Surrogate-model predictions

When Fddd TiGe2(111) on Pnnm Bi2O2S(110) is calculated with ML-predicted r²SCAN+rVV10 (remark: this method failed a lab check: work of separation), the work of separation W<sub>sep</sub> is 0.6 J/m2.
When the cubic PrB<sub>6</sub> (111)/cubic YB<sub>12</sub> (111) interface is calculated with ML-predicted r²SCAN+rVV10, the work of separation W<sub>sep</sub> is 3.1 J/m2.
We ran ML-predicted r²SCAN+rVV10 on the tetragonal BaMoO<sub>4</sub> (001)/rhombohedral Al<sub>2</sub>O<sub>3</sub> (0001) interface and found that its work of separation W<sub>sep</sub> is 1.2 J/m2.
When a film of Be (0001) on AlF<sub>3</sub> (10−10) (rhombohedral trifluoride type) is calculated with ML-predicted r²SCAN+rVV10 (remark: this method failed a lab check: a work of adhesion's change between two substrates), the work of separation W<sub>sep</sub> is 0.5 J/m2.
We ran ML-predicted r²SCAN+rVV10 on the cubic ZrMo<sub>2</sub> (110)/orthorhombic MgSiN<sub>2</sub> (010) interface (remark: this method failed a lab check: work of separation) and found that its work of separation W<sub>sep</sub> is 2.6 J/m2.
We ran ML-predicted r²SCAN+rVV10 on the fcc Pd (111)/hexagonal YCu<sub>5</sub> (11-21) interface and found that its work of separation W<sub>sep</sub> is 4.1 J/m2.
When the orthorhombic CoGe<sub>2</sub> (110)/trigonal SrSb<sub>2</sub>O<sub>6</sub> (11-20) interface is calculated with ML-predicted r²SCAN+rVV10 (remark: this method failed a lab check: work of separation), the work of separation W<sub>sep</sub> is 1.7 J/m2.
When the cubic Laves phase YNi<sub>2</sub> (100)/L12 HfIr<sub>3</sub> (100) interface is calculated with ML-predicted r²SCAN+rVV10, the work of separation W<sub>sep</sub> is 4.5 J/m2.
We ran ML-predicted r²SCAN+rVV10 on R-3 ZnTiO3(10-14) on F-43m TiNiSn(110) and found that its work of separation W<sub>sep</sub> is 1.6 J/m2.
When the hexagonal Hf<sub>5</sub>Al<sub>3</sub>N (0001)/α-Ti<sub>3</sub>SiC<sub>2</sub> (0001) interface is calculated with ML-predicted r²SCAN+rVV10, the work of separation W<sub>sep</sub> is 4 J/m2.
We ran ML-predicted r²SCAN+rVV10 on the tetragonal NbTe<sub>4</sub> (110)/rhombohedral Bi (01-12) interface and found that its work of separation W<sub>sep</sub> is 0.3 J/m2.
When the A15 Nb<sub>3</sub>Au (110)/hexagonal WC (11-20) interface is calculated with ML-predicted r²SCAN+rVV10, the work of separation W<sub>sep</sub> is 5.2 J/m2.
When the rhombohedral NaScO<sub>2</sub> (10-14)/cubic Li<sub>2</sub>AgSb (100) interface is calculated with ML-predicted r²SCAN+rVV10, the work of separation W<sub>sep</sub> is 0.9 J/m2.
When the hexagonal V<sub>2</sub>AlC (10-10)/trigonal TiTe<sub>2</sub> (0001) interface is calculated with ML-predicted r²SCAN+rVV10, the work of separation W<sub>sep</sub> is 0.8 J/m2.
When the rhombohedral LaCuO<sub>3</sub> (01-12)/hexagonal YB<sub>2</sub> (11-20) interface is calculated with ML-predicted r²SCAN+rVV10, the work of separation W<sub>sep</sub> is 5.8 J/m2.
When the rutile RuO<sub>2</sub> (101)/trigonal SrSb<sub>2</sub>O<sub>6</sub> (11-20) interface is calculated with ML-predicted r²SCAN+rVV10 (remark: this method failed a lab check: work of separation), the work of separation W<sub>sep</sub> is 1.5 J/m2.